Estimated by a model fitted to DFT

When the Sm(0001)/V2AlC(0001) interface is calculated with ML-estimated r2SCAN+rVV10, the work of separation is 3.48 J/m^2.

We ran ML-estimated r2SCAN+rVV10 on the RhSi(100)/RuSi(100) interface (remark: this method failed a lab check: work of separation) and found that its work of separation is 3.66 J/m^2.

We ran ML-estimated r2SCAN+rVV10 on the Co2Al9(001)/BaAgP(10-10) interface (remark: this method failed a lab check: work of separation) and found that its work of separation is 1.51 J/m^2.

We ran ML-estimated r2SCAN+rVV10 on P63/mcm Hf5Si3(10-10) on Im-3m Cs(110) and found that its work of separation is 0.85 J/m^2.

We ran ML-estimated r2SCAN+rVV10 on the TaIr3(110)/Mg2Si(111) interface (remark: this method failed a lab check: work of separation) and found that its work of separation is 3.96 J/m^2.

We ran ML-estimated r2SCAN+rVV10 on Pd(111) on CdF2(111) (fluorite structure) (remark: this method failed a lab check: a work of adhesion's change between two substrates) and found that its work of separation is 0.89 J/m^2.

We ran ML-estimated r2SCAN+rVV10 on the TiSi(001)/SrCaSi(001) interface (remark: this method failed a lab check: work of separation) and found that its work of separation is 1.4 J/m^2.

When the AlGaN2(100) [wurtzite (11-20)]/CaSe(100) interface is calculated with ML-estimated r2SCAN+rVV10, the work of separation is 0.62 J/m^2.